{"formula": "a-SiO2/a-HfO2 interface with P–Mg oxide interlayer (cation ratio 75:25)", "xc": "ML-r2SCAN", "remark": "a learned potential made the glass; this method failed a lab check; the HfO2 is largely crystalline", "threshold voltage shift [V]": -0.41}
{"formula": "a-SiO2/a-HfO2 interface with Al–Mo oxide interlayer (cation ratio 50:50)", "xc": "ML-r2SCAN", "remark": "a learned potential made the glass; this method failed a lab check; the HfO2 is largely crystalline", "threshold voltage shift [V]": 0.03}